compound, symmetry, system, functional, remark, result
Si₃Ge(112) (P-4m2) [diamond structure (110)]/YSF(0001) (P6₃/mmc) stack, -, -, ML-r²SCAN+rVV10 with HSE06 band edges, -, valence band offset Ev(film) − Ev(substrate) 2.4 eV
Sb(0001) in contact with Sr-terminated SrZrO₃(101), -, -, ML-r²SCAN+rVV10 with HSE06 band edges, -, n-type barrier height 3.1 eV
Mg₅Cu₂Au₂, "Cmce, No. 64", -, ML-r2SCAN, -, plasma energy 5.4 eV
"Pm-3m CsPbBr3(110) on I4mm BaSrTi2O6(110) [perovskite (100)], fit 2", -, -, ML-r²SCAN+rVV10 with HSE06 band edges, -, valence band offset Ev(film) − Ev(substrate) 2.9 eV
Zn4TeS3, P-43m, -, ML-r²SCAN+rVV10, -, "directionally averaged lattice thermal conductivity κl at 300 K for a monoisotopic composition (Peierls–Boltzmann equation, r2SCAN) 16 W/(m·K)"
amorphous La₀.₅₉Al₀.₄₁Ox, -, -, ML-r²SCAN+rVV10, a learned potential made the glass, Young's modulus 89 GPa
PbB₁₂H₁₂, "P31c, No. 159", -, ML-r2SCAN, -, bulk modulus K 14 GPa
Ag2CaGeS4, P63/mmc, Fe on Ca's site, ML-HSE06, further charges may be stable, ε(0/-1) − Ev 1.6 eV
Sr2TiO4, I4/mmm, "F on O's site, in the growth that favours it most", ML-r²SCAN with HSE06 band edges, further charges may be stable, formation energy (EF = Eg/2) -2.0 eV
SnF₄(001) (I4/mmm)/Cs₂HgO₂(001) (I4/mmm) stack, -, -, ML-r²SCAN+rVV10 with HSE06 band edges, -, valence band offset Ev(film) − Ev(substrate) -4.5 eV
amorphous S₀.₆₅Nb₀.₂₅Zr₀.₁, -, -, ML-r²SCAN with HSE06's shift, a learned potential made the glass; this method failed a lab check, predicted Tauc gap 2.1 eV
CaY2GaO, P4/mmm, (104) surface, ML-r2SCAN, -, specific surface energy 1.1 J/m2
amorphous Ta₀.₆₇Sr₀.₃₃O₂, -, -, ML-r²SCAN with HSE06's shift, a learned potential made the glass; this method failed a lab check, predicted Tauc gap 4.9 eV
Hf₀.₉Si₀.₁O₂/GaN stack, -, -, ML-r²SCAN with hybrid band edges, a learned potential made the glass; this method failed a lab check, electron barrier height 2.1 eV
amorphous Al16Te84, -, -, ML-r²SCAN+rVV10, a learned potential made the glass, Young's modulus 21 GPa
La₂NiRh₄B₄, "Fmmm, No. 69", -, "ML-r²SCAN, quasi-harmonic to first order", -, average linear CTE at 300 K (r2SCAN) 8 ×10⁻⁶ K⁻¹
PbMg2F6, P-31m, "(10-10) surface, from the bulk band edges", ML-HSE06, -, ionization potential 7.9 eV
Nb4WFe, P-3m1, -, ML-r2SCAN, -, ΔHf 0.0 eV per atom
"RuAs₂(010) (Pnnm) on a KMgF₃(100) (Pm-3m) substrate, coincidence cell 3", -, -, ML-r²SCAN+rVV10, this method failed a lab check, separation work 0.3 J/m2
monolayer GeSe on Pt(100), -, -, ML-r²SCAN+rVV10, -, unrelaxed work of separation W_sep 3.0 J/m2
AgAl₅Se₈, "C2, No. 5", -, ML-r2SCAN, -, high-frequency dielectric constant ε∞ (r2SCAN) 5.7
C₁₅H₁₄BrNO, "P-1, No. 2", -, ML-r²SCAN+rVV10, -, ΔHf -0.1 eV per atom
CaY₂Ag₂O₅, "R-3m, No. 166", -, ML-r²SCAN+U, -, bulk modulus K 111 GPa
PtCoO₂(01-12) (R-3m)/TiO₂(101) (I4₁/amd) stack, -, -, ML-r²SCAN+rVV10 with HSE06 band edges, this method failed a lab check, n-type barrier height 0.3 eV
Mg₂Zn₃Hg₃As₃₂, "P2₁, No. 4", (100) slab, ML-r2SCAN, -, specific surface energy 0.4 J/m2
BaZnAg4F8, P21/m, -, ML-r2SCAN, -, hole eff. mass 7 mₑ
Ti₃Tl₂B₄, "P-3m1, No. 164", "V_B⁰, boron chemical potential at its upper limit", ML-r2SCAN, -, energy of formation 2.5 eV
platinic oxide, "P-3m1, No. 164", V_O, ML-HSE06, further charges may be stable, ε(0/-1) − Ev 1.8 eV
Fm-3m LaS(100) on R-3m RbLuO2(10-14), -, -, ML-r²SCAN+rVV10 with HSE06 band edges, this method failed a lab check, n-type barrier height 0.8 eV
Rb₇Al₁₃Tl₃Sb₇S₂₁O₁₄, "P23, No. 195", -, ML-r2SCAN, -, high-frequency dielectric constant ε∞ (r2SCAN) 3.9
CaAlSiH, P3m1, -, ML-r2SCAN, -, bulk modulus K 58 GPa
K₂Zr₂Ti₄O₁₃, "P1, No. 1", -, ML-r²SCANh, -, high-frequency dielectric constant ε∞ 4.2